Estimated by a model fitted to DFT

P-6m2 MoP(0001) on P-3m1 SrMg2N2(0001) was studied in ML-estimated r2SCAN+rVV10 (remark: this method failed a lab check: work of separation), where its work of separation equals 1.6 J m-2.
K(110)/WSi-ended W₅Si₃(110) was studied in ML-estimated r2SCAN+rVV10 (remark: this method has passed no lab check, and failed one on pairs that react), where its work of separation equals 1.1 J m-2.
Zr(10-10) with a NbAs(101) overlayer was studied in ML-estimated r2SCAN+rVV10, where its work of separation equals 3.7 J m-2.
Within ML-estimated r2SCAN+rVV10, FeCo(110) with a Hf₂Si(101) overlayer is found to have a work of separation of 3.7 J m-2.
Within ML-estimated r2SCAN+rVV10, V(110)/TaB(101) (remark: this method has passed no lab check, and failed one on pairs that react) is found to have a work of separation of 4.7 J m-2.
Ag₂F(01-11) with a V₂GaC(10-10) overlayer was studied in ML-estimated r2SCAN+rVV10, where its work of separation equals 1.9 J m-2.
Within ML-estimated r2SCAN+rVV10, MnO₂(100) with a hexagonal NbN(10-12) overlayer (remark: this method failed a lab check: work of separation) is found to have a work of separation of 3.9 J m-2.
Within ML-estimated r2SCAN+rVV10, NdGa₂(0001) with a TiSb₂(112) overlayer is found to have a work of separation of 2.3 J m-2.
Within ML-estimated r2SCAN+rVV10, P-6m2 TaN(10-10) on P-4m2 CdZnTe2(100) [zincblende (110)] (remark: this method failed a lab check: work of separation) is found to have a work of separation of 0.4 J m-2.
Ba₂ZrS₄(001) with a Ni₂Si(001) overlayer was studied in ML-estimated r2SCAN+rVV10 (remark: this method failed a lab check: work of separation), where its work of separation equals 1.4 J m-2.
Ba₂ZnN₂(101) with a KO(111) overlayer was studied in ML-estimated r2SCAN+rVV10, where its work of separation equals 0.6 J m-2.
TiSi₂(001) (Cmcm) with a Ti₃AlN(110) overlayer was studied in ML-estimated r2SCAN+rVV10, where its work of separation equals 4.1 J m-2.
NaI(100) with a MgPd(111) overlayer was studied in ML-estimated r2SCAN+rVV10 (remark: this method failed a lab check: work of separation), where its work of separation equals 0.6 J m-2.
Within ML-estimated r2SCAN+rVV10, MgWO₄(010) with a V₅Si₃(100) overlayer (remark: this method failed a lab check: work of separation) is found to have a work of separation of 2.2 J m-2.
BaMg₂Bi₂(10-11) with a HfH₂(101) overlayer was studied in ML-estimated r2SCAN+rVV10 (remark: this method failed a lab check: work of separation), where its work of separation equals 0.9 J m-2.
Within ML-estimated r2SCAN+rVV10, CsCl(100) with a PtP₂(100) overlayer is found to have a work of separation of 0.6 J m-2.
RbDyO₂(0001) with a CaCrO₄(101) overlayer was studied in ML-estimated r2SCAN+rVV10, where its work of separation equals 0.5 J m-2.
Within ML-estimated r2SCAN+rVV10, AlAs(110) with a Ti₃SiC₂(0001) overlayer (remark: this method failed a lab check: work of separation) is found to have a work of separation of 2.8 J m-2.
ThSe(100) with a Cu₃Sn(001) overlayer was studied in ML-estimated r2SCAN+rVV10, where its work of separation equals 1.6 J m-2.
P63/mmc Tc(10-11) on Pm-3m FeNi3(110) was studied in ML-estimated r2SCAN+rVV10, where its work of separation equals 5.3 J m-2.
Ni₃P(110) with a Ta(100) overlayer was studied in ML-estimated r2SCAN+rVV10, where its work of separation equals 4.3 J m-2.
Within ML-estimated r2SCAN+rVV10, RbErS₂(0001) with a Cs₂PtCl₆(111) overlayer is found to have a work of separation of 0.3 J m-2.
Within ML-estimated r2SCAN+rVV10, P21/m ZrTe3(001) on P63/mmc Ti2GaN(0001) is found to have a work of separation of 2.4 J m-2.
Within ML-estimated r2SCAN+rVV10, Bi₂MgO₆(101) with a WC(11-20) overlayer (remark: this method failed a lab check: work of separation) is found to have a work of separation of 5.7 J m-2.
Within ML-estimated r2SCAN+rVV10, Au(001)/YTaO₄(010) (remark: this method failed a lab check: a work of adhesion's change between two substrates) is found to have a work of separation of 0.6 J m-2.
Within ML-estimated r2SCAN+rVV10, SrAg₅(11-21) with a Nb₅Si₃(101) overlayer is found to have a work of separation of 2.7 J m-2.
Within ML-estimated r2SCAN+rVV10, KNdS₂(10-11) with a NbRu(101) overlayer (remark: this method failed a lab check: work of separation) is found to have a work of separation of 1.3 J m-2.
Within ML-estimated r2SCAN+rVV10, Au(110) with a Ni₃S₂(10-11) overlayer is found to have a work of separation of 1.5 J m-2.
Within ML-estimated r2SCAN+rVV10, P6/mmm TaB2(10-11) on Pm-3m PdCu3(111) is found to have a work of separation of 3.1 J m-2.
Within ML-estimated r2SCAN+rVV10, Ba₃GeO(010) with a MgS(100) overlayer is found to have a work of separation of 0.8 J m-2.
Within ML-estimated r2SCAN+rVV10, R-3m B(10-11) on P-3m1 MgCl2(0001) is found to have a work of separation of 0.3 J m-2.
LaSeF(10-10) with an Ir(100) overlayer was studied in ML-estimated r2SCAN+rVV10 (remark: this method failed a lab check: work of separation), where its work of separation equals 0.7 J m-2.